Estimates for ideal, clean interfaces

## rhombohedral CuRhO2(10-14) with an orthorhombic Ni2Si(101) overlayer
ML-estimated r2SCAN+rVV10 results
remark: this method failed a lab check: work of separation
work of separation: 2.72 J/m²

## tetragonal ZrO2(100) with a W(100) [Pm-3n] overlayer
ML-estimated r2SCAN+rVV10 results
remark: this method failed a lab check: work of separation
work of separation: 2.5 J/m²

## rhombohedral PtTe(0001) with a tetragonal TaO2(110) overlayer
ML-estimated r2SCAN+rVV10 results
work of separation: 0.63 J/m²

## tetragonal Nb5Si3(110) with a hexagonal SrPd5(11-21) overlayer
ML-estimated r2SCAN+rVV10 results
work of separation: 3.84 J/m²

## tetragonal Hf3Si2(110) with a hexagonal Ru(10-11) overlayer
ML-estimated r2SCAN+rVV10 results
work of separation: 5.97 J/m²

## TiO2(100) [P42/mnm] with a tetragonal WSi2(001) overlayer
ML-estimated r2SCAN+rVV10 results
remark: this method failed a lab check: work of separation
work of separation: 1.73 J/m²

## cubic CoSi2(111) with a tetragonal NbP(103) overlayer
ML-estimated r2SCAN+rVV10 results
work of separation: 2.26 J/m²

## orthorhombic Pd2B(101) with a hexagonal Ti(0001) overlayer
ML-estimated r2SCAN+rVV10 results
work of separation: 4.67 J/m²